Output of a DFT surrogate for real and hypothetical materials (not calculations)

[ML-r2SCAN+rVV10 with HSE06 band edges] Cu(001) coating on tetragonal zirconia-type ZrO2(001): electron barrier height = 1.12 eV
[an ML model of a dielectric-dependent hybrid with spin–orbit coupling] β-AlIn0.5Ga0.5O3/β-Al0.5In0.25Ga1.25O3 on β-Al0.75In0.5Ga0.75O3(−201) (remark: this method failed a lab check): electron barrier from the first layer into the second layer = -0.12 eV
[ML-r2SCAN with HSE06 band edges] AlN(0001) covered by NbS (remark: this method failed a lab check): electron barrier height = 1.25 eV
[ML-r2SCAN meta-GGA] amorphous Si0.84Ge0.16O1.31N0.46 (remark: a learned potential made the glass): static k value = 5.32
[ML-r2SCAN meta-GGA] Ta3O2N(10-10) in P-3m1, trigonal: vacuum work function = 4.23 eV
[ML-r2SCAN meta-GGA] intermetallic Er2Zr2Zn4Co in I4/mmm, tetragonal (remark: without LO-TO splitting): top zone-centre optical mode = 220 1/cm
[an ML model of a learned potential] amorphous Se65As18Sb17: mass density ρm = 4.70 g/cm3
[ML-r2SCAN meta-GGA] Pd5Zn2Sb (palladium zinc antimonide) in Fmm2, orthorhombic: modulus of rigidity = 37.4 GPa
[ML-r2SCAN meta-GGA] ZnO(000-1) covered by PtSi: interfacial energy γ = -0.33 J/m²
[ML-r2SCAN+rVV10] InBiP2Se6 in P21: hole eff. mass = 1.25 m_0
[ML-r2SCAN with HSE06's shift] amorphous Nb2O5-SiO2-TiO2-GeO2 (molar ratio 22.7:40.5:23.3:13.5) (remark: a learned potential made the glass; this method failed a lab check): estimated Tauc gap = 4.45 eV
[ML-r2SCAN meta-GGA] amorphous Si–Ti–O–N (28.1 at.% Si, 5.8 at.% Ti, 62.8 at.% O and 3.3 at.% N) (remark: a learned potential made the glass): form. energy = -2.83 eV/atom